# Neural-network predictions for real and hypothetical materials

[ML-r2SCAN+rVV10] AgAl2(001) slab [C2/m, #12]: vacuum work function = 4.33 eV